Predictions of a model fitted to DFT for materials that may not exist

ML-r²SCAN gives a neutral palladium-site vacancy (VPd) in Dy2Pd2Pb in P4/mbm (Pd-rich chemical potentials) a formation energy of 1.50 eV.
ML-r²SCAN gives Cd4Al6O13 in P2/m a static dielectric constant κ of 9.0.
ML-HSE06 with spin-orbit coupling where it matters, over all directions gives Zn11P6Se4S19 in R3m (carriers: both) a m_e* of 0.89 m_e.
ML-r²SCAN predicts that Sr3Zr4Sc4SnIr2 in Pc has a heat of formation of -0.42 eV/atom.
ML-HSE06 predicts that Br on O's site in Bi2(SeO3)3 in P21/c (remark: further charges may be stable) has a (0/+) level relative to the valence band maximum of 2.49 eV.
ML-r²SCAN+U gives LiMnB2O5 in P21/c a m_e* of 5.8 m_e.
ML-RPBE predicts that the ZrNiIn (10-10) surface in P-62m has an E_ads(O) from RPBE of -2.16 eV.
ML-r²SCAN+rVV10 predicts that the Li2BiSbTe4 (001) surface in P2/m has an ionisation energy of 4.43 eV.